Estimates, from a fitted model

# ML-estimated band gap E_g [electronvolts]; ML-estimated Debye characteristic temperature [kelvin]; ML-estimated formation enthalpy [eV/atom]; ML-estimated bulk modulus [gigapascals]; ML-estimated highest optical phonon frequency [meV]
GdSrSe3Au is 2.0, 194, -1.6, 52, 23.9
AsH$_2$SN$_{0.97}$B$_{0.03}$F$_{10}$ (P$\bar{1}$) is 6.0, 195, -1.7, 11.1, 232
Cs$_{1.4}$K$_{0.6}$MgSn$_3$Se$_8$ is 2.0, 152, -0.8, 17.4, 38.5
rubidium copper fluoride (RbCu$_2$F$_3$) is 3.7, 212, -1.9, 27.5, 55.1
aluminum indium bismuth sulfide (Al$_{0.752}$In$_{1.128}$Bi$_{0.112}$S$_3$) is 2.4, 265, -0.9, 42.8, 58.1
La$_2$Ba$_3$SeO$_9$ is 3.8, 354, -2.9, 112, 87.9
Bi$_2$RbS$_3$Cl (P2$_1$/m) is 1.5, 167, -0.8, 23.7, 40.2
AlBrF$_6$ is 4.2, 298, -2.2, 18.8, 87.9
Cs$_2$SnBr$_{0.47}$Cl$_{5.53}$ is 4.2, 131, -1.8, 10.6, 39.1
HgIn4P4S (R3m) is 1.1, 252, -0.35, 64, 45.1
cesium potassium zinc telluride (Cs$_{0.2}$K$_{1.8}$ZnTe$_2$) is 2.9, 154, -1.0, 18.6, 24.8
Nd$_{0.94}$Sm$_{0.06}$MnAsO (P4/nmm) is 0.9, 285, -2.0, 74, 53.0
Na$_3$As$_2$Se$_4$ is 2.1, 188, -0.72, 19.6, 33.6
BiSbS$_4$ is 1.3, 197, -0.28, 33.3, 52.9
Sn0.2Te0.32Pb0.8O0.68 is 0.9, 166, -1.0, 31.0, 52.4
Sr$_{0.75}$Ba$_{0.25}$Cu$_2$SiSe$_4$ (P3$_2$21) is 2.5, 245, -0.9, 57, 52.9
NbPrOS$_3$ is 1.8, 298, -2.1, 78, 81.4
magnesium germanium phosphide is 2.1, 400, -0.41, 71, 50.0
PbSbS$_3$ is 1.4, 191, -0.37, 33.4, 41.5
copper(II) iodide is 1.5, 134, -0.23, 17.6, 22.8
MoCu$_6$SiSe$_8$ is 1.3, 237, -0.37, 57, 55.0
Ge$_{0.51}$Sn$_{0.49}$Sb$_2$Te$_4$ is 0.38, 173, -0.19, 34.1, 21.1
cadmium palladium selenide (CdPd$_2$Se$_3$) is 0.72, 200, -0.43, 72, 29.2
rubidium copper iodide (Rb$_2$Cu$_3$I$_8$) is 1.8, 110, -0.74, 12.1, 21.6